ML-r2SCAN, quasi-harmonic to first order gives La12Sn4OsPb10 (P-4m2) an average linear CTE at 300 K (r2SCAN) of 11.4 10⁻⁶/K.
ML-r2SCAN, quasi-harmonic to first order predicts that Rb4CdOS2 (P-1, No. 2) has an average linear CTE at 300 K (r2SCAN) of 25.4 10⁻⁶/K.
ML-r2SCAN predicts that NbCuGe (I4/mmm, No. 139) has an average linear thermal expansion coefficient at 300 K of 9.8 10⁻⁶/K.
ML-r2SCAN gives Mg2In3Bi4 (C2/m, No. 12) an average linear thermal expansion coefficient at 300 K of 22.2 10⁻⁶/K.
ML-r2SCAN, quasi-harmonic to first order gives MgMn2As2 (P-3m1, No. 164) an average linear CTE at 300 K (r2SCAN) of 15.0 10⁻⁶/K.
ML-r2SCAN predicts that MgGe2O5 (Cmcm, No. 63) has an average linear thermal expansion coefficient at 300 K of 7.1 10⁻⁶/K.
ML-r2SCAN, quasi-harmonic to first order predicts that Ti5As3 (P-3m1) has an average linear CTE at 300 K (r2SCAN) of 10.2 10⁻⁶/K.
ML-r2SCAN predicts that CaMgAl2O5 (R32, No. 155) has an average linear thermal expansion coefficient at 300 K of 7.8 10⁻⁶/K.
ML-r2SCAN predicts that Ta10Si5C2N3 (Amm2, No. 38) has an average linear thermal expansion coefficient at 300 K of 6.1 10⁻⁶/K.
ML-r2SCAN, quasi-harmonic to first order gives Th3Si6Ni5B3 (I4/mmm, No. 139) an average linear CTE at 300 K (r2SCAN) of 9.1 10⁻⁶/K.
ML-r2SCAN predicts that Mg3AgPd4Au14 (I4/mmm, No. 139) has an average linear thermal expansion coefficient at 300 K of 15.4 10⁻⁶/K.
ML-r2SCAN, quasi-harmonic to first order gives TaCoAs (Pnma) an average linear CTE at 300 K (r2SCAN) of 9.0 10⁻⁶/K.
ML-r2SCAN+rVV10, quasi-harmonic to first order gives Sc4TiGa12 (Im-3m, No. 229) an average linear CTE at 300 K (r2SCAN) of 14.8 10⁻⁶/K.
ML-r2SCAN predicts that YRhGe (Cmcm, No. 63) has an average linear thermal expansion coefficient at 300 K of 10.7 10⁻⁶/K.
ML-r2SCAN, quasi-harmonic to first order gives Ba2Sr2Te2SeS (P21/c, No. 14) an average linear CTE at 300 K (r2SCAN) of 14.1 10⁻⁶/K.
ML-r2SCAN+rVV10 predicts that In3AlSb4 (P-43m, No. 215) has an average linear thermal expansion coefficient at 300 K of 5.2 10⁻⁶/K.